Machine-learning estimates, not calculations

Fm-3m TaN(100) on Fm-3m LaSb(100)
functional: surrogate r2SCAN+rVV10
work of separation per unit area: 1.31 J/m2

ScSe(100) deposited on Ta5Ge3(110)
functional: surrogate r2SCAN+rVV10
work of separation per unit area: 1.91 J/m2

LaRh2(110) deposited on ZrMo2(110)
functional: surrogate r2SCAN+rVV10
work of separation per unit area: 4.92 J/m2

YbIn(110) deposited on Re(10-11)
functional: surrogate r2SCAN+rVV10
work of separation per unit area: 3.21 J/m2

PtTe(0001) deposited on Cd(0001)
functional: surrogate r2SCAN+rVV10
work of separation per unit area: 0.72 J/m2

CdAs2(110) deposited on BaGeO3(001)
functional: surrogate r2SCAN+rVV10
work of separation per unit area: 0.81 J/m2

RhSi(111) deposited on Ag(111)
functional: surrogate r2SCAN+rVV10
work of separation per unit area: 2.35 J/m2

CoAl(110) on C-ended Ti3AlC(111) (antiperovskite structure)
functional: surrogate r2SCAN+rVV10
remark: this method has passed no lab check, and failed one on pairs that react
interface separation energy: 4.06 J/m2